These calculated values have been blurred a little, so none is exact.

Checked the approximate HSE06 binding energy (positive if they attract) (between neutral defects) for In on Hf's site next to interstitial Li in monoclinic HfO2 (P21/c) and got about 5.4 eV.
Entry for a pair made of a La dopant on a Hf site and a Sr dopant on a Hf site in monoclinic HfO₂ (P2₁/c) (remark: the host may rearrange around La_Hf–Sr_Hf(0); the host may rearrange around Sr_Hf(0)): approximate HSE06 binding energy (positive if they attract) (between neutral defects) = 0.9 eV.
With exchange and correlation described by approximate HSE06, the binding energy (positive if they attract) (between neutral defects) for a pair made of a Si dopant on a La site and a La monovacancy in A-type La₂O₃ (remark: the host may rearrange around Si_La–v_La(0); Si_La–v_La can rearrange into a lower defect; the host may rearrange around v_La(0)) is 4.27 eV.
Entry for a pair made of a N dopant on an O site and a P dopant on a Si site in zircon (ZrSiO₄): approximate HSE06 binding energy (positive if they attract) (between neutral defects) = about 4.38 eV.
Next is As on C's site next to O on C's site in C (Fd-3m) (remark: As_C–O_C(0) has rearranged away from the named sites), where approximate HSE06 puts the binding energy (positive if they attract) (between neutral defects) at 4.61 eV.
